Estimated by a model fitted to DFT

Q: What does ML-r2SCAN+rVV10 give for a film of Y₂BiO₂(101) [I4/mmm] on ZrTe(11-20) [P-6m2]?
A: The interfacial work of separation is 1.28 J/m².

Task: estimate the ML-r2SCAN+rVV10 result for Fd-3m Si(100) on I41/a CaMoO4(001).
Answer: interfacial work of separation 1.49 J/m²

Task: estimate the ML-r2SCAN+rVV10 result for a film of YNi₂(110) [Fd-3m] on TaSe₃(10-2) [P2₁/m].
Answer: interfacial work of separation 2.22 J/m²

Q: What does ML-r2SCAN+rVV10 give for Ni(001) on B-ended MoB2(0001) (rhombohedral MoB2 structure) (remark: this method has passed no lab check, and failed one on pairs that react)?
A: The interfacial work of separation is 4.83 J/m².